We used a machine-learned model to estimate what the named method would give for every value below; these are not calculations or measurements. Some random noise has been added.

System: substitutional Sb at the interface between HfGe and SiGe(100) (remark: an idealized interface); functional: ML-r²SCAN; segregation energy (minimum dopant energy over interface sites minus its energy within the semiconductor): -0.6 eV.
With the ML-r²SCAN functional, the interfacial segregation energy for the Mg_Ge substitutional defect at the a-Ho₀.₇Si₀.₃O₁.₄₁N₀.₁₆/Ge(100) interface (remark: an idealized interface; a learned potential made the glass) works out to -1.8 eV.
In this work, the relaxed work of separation (cost per unit area of detaching the film, with the impurity on the more favourable face) for the Ag(111)/ReB₂(112̄0) (rhenium diboride structure) stack with F at 4.0 atoms per nm² between the layers (remark: not checked against measurements) at the ML-r²SCAN level is 0.8 J/m^2.
Within ML-r2SCAN+rVV10, the work of separation (relaxed separated slabs minus the joined interface, per unit area, with the impurity on its preferred side) for NiAl(110) in contact with Y-terminated YB₂(0001) (aluminium diboride structure) across an interface containing B at a dose of 8.5e14 cm^-2 (remark: this method has passed no lab check, and failed one on pairs that react) comes to about 3.1 J/m^2.
With the ML-r²SCAN functional, the relaxed separation energy per unit area for Rh(111) in contact with La₂SiO₅(100) (X1 oxyorthosilicate structure) across an interface containing 1.0e15 atoms/cm² of Cl (remark: not checked against measurements) works out to about 0.7 J/m^2.
The value we adopt for the ML-r²SCAN dopant segregation energy (best interface site relative to the semiconductor interior, negative if the interface is preferred) of interstitial Na sitting between the Sb film and the Ge(100) surface (remark: an idealized interface) is -2.3 eV.
The predicted binding energy (neutral defects, isolated defects minus complex) for N on C's site next to Ni on C's site in C (Fd-3m), using ML-HSE06, is 4.99 eV.
For the V(110)/La₂SiO₅(1̄01) (X1 oxyorthosilicate structure) interface after the addition of 1/4 ML of Cl (remark: not checked against measurements), the relaxed separation work at the ML-r²SCAN level of theory is 0.39 J/m^2.
If ML-HSE06 is used for Se replacing O adjacent to As replacing O in hexagonal La<sub>2</sub>O<sub>3</sub> (P-3m1), the resulting binding energy (positive if they attract) (between neutral defects) is about -0.80 eV.
In the case of Cr on Si's site next to Sr on Ge's site in zinc-blende SiGe (F-43m, an ordered alloy), the binding energy (positive if they attract) (between neutral defects) from ML-HSE06 is 2.2 eV.
For an extra Ru atom between lattice sites in the interfacial region of LaRh₃/Si(111) (remark: an idealized interface), we find the ML-r²SCAN segregation energy to be -3.2 eV.
Result for a defect pair of a substitutional sodium atom and silver in an interstitial position in diamond cubic Si (#227), ML-HSE06 level, association energy (positive if bound) for neutral defects: 3.0 eV.
Checked the ML-r2SCAN+rVV10 film-substrate work of separation (including relaxation, with the impurity remaining on the surface where it is more stable) for V(110)/YOF(0001) (rhombohedral oxyfluoride structure) with H at 0.12 monolayer coverage between film and substrate (remark: this method failed a lab check: a work of adhesion's change between two substrates) and got 0.78 J/m^2.
Turning to W replacing Zn adjacent to an interstitial N atom (W_Zn–N_i) in zinc blende ZnSe, the ML-HSE06 binding energy (positive if they attract) (between neutral defects) amounts to about 4.7 eV.
The entry for a layer of Al(001) on a substrate of ReB₂(101̄0) (rhenium diboride structure) with 4.6e14 atoms/cm² of Mg sandwiched between them (remark: this method has passed no lab check, and failed one on pairs that react) records the ML-r2SCAN+rVV10 work of separation (relaxed separated slabs minus the joined interface, per unit area, with the impurity on its preferred side) as 2.59 J/m^2.
